Formula & Symmetry & Functional & Interband contribution to ε_2 at 0.5 eV \\
\hline
tetragonal Sc2Ta3Mn2Ga4Ag4 & I4/mmm, No. 139 & ML-r2SCAN & 52 \\
monoclinic Au3V2Al2 & C2/m, No. 12 & ML-r2SCAN & 39 \\
tetragonal BaMgAuSb2 & I-4m2, No. 119 & ML-r2SCAN+rVV10 & 12 \\
tetragonal RhMnIn2 & P4/mmm, No. 123 & ML-r2SCAN & 40 \\